Rough figures, taken from calculations and perturbed at random

ordered ferroelectric Hf0.5Zr0.5O2, Mn interstitial migration, q=0, unpaired electrons: 1 | approximate HSE (remark: If the spin changes on the way, to 3 unpaired electrons, the barrier in r2SCAN could be as low as 1.76 eV; If the spin changes on the way, to 3 unpaired electrons, the barrier in HSE06 could be as low as 1.50 eV) | migration barrier along [1 0 0] 2.3 eV
fluorite-type nickel disilicide, N interstitial migration | approximate r²SCAN (remark: The final single points moved r2SCAN's barrier by +0.14 eV, so it depends on the k-points, or on which electronic state a run finds) | 3D migration energy barrier Em 0.77 eV
GaP [F-43m], La migration by the interstitial mechanism, zinc-blende, charge +3 | approximate HSE | 3D migration energy barrier Em 1.16 eV
bixbyite scandium oxide, Li interstitial migration, q=+1 | approximate r²SCAN | 3D migration energy barrier Em 0.74 eV
SiC [F-43m], La migration by the interstitial mechanism, 3C, charge +3 | approximate r²SCAN | 3D migration energy barrier Em 2.78 eV
silicon, vacancy-assisted diffusion of substitutional Bi on Si sites, q=-1, unpaired electrons: 2 | approximate r²SCAN (remark: If the spin changes on the way, to 0 unpaired electrons, the barrier in r2SCAN could be as low as 1.65 eV; If the spin changes on the way, to 0 unpaired electrons, the barrier in HSE06 could be as low as 1.52 eV) | 3D migration energy barrier Em 1.74 eV
Al2O3 [R-3c], Cu migration by the interstitial mechanism, corundum, charge +1 | approximate r²SCAN | Em in the (0 0 1) plane 2.15 eV
fluorite-type cobalt disilicide, C interstitial migration | approximate r²SCAN (remark: The final single points moved r2SCAN's barrier by -0.31 eV, so it depends on the k-points, or on which electronic state a run finds; In r2SCAN a form with the displaced host atom further from the guest, or the host further rearranged, lies up to 0.5 eV below the lowest compact form) | migration barrier at least along [0 1 1] 1.39 eV
HfSiO4 [I41/amd], Ni migration by the interstitial mechanism, zircon-type, charge 0 | approximate r²SCAN | migration barrier along [0 0 1] 0.6 eV
zinc-blende boron arsenide, Ti interstitial migration, q=0, unpaired electrons: 2 | approximate r²SCAN | 3D migration energy barrier Em 3.47 eV
MgO [Fm-3m], C migration by the interstitial mechanism, rock-salt, charge 0, unpaired electrons: 2 | approximate r²SCAN | 3D migration energy barrier Em 2.82 eV
indium phosphide, Hf interstitial migration, q=+2 | approximate HSE | 3D migration energy barrier Em 1.24 eV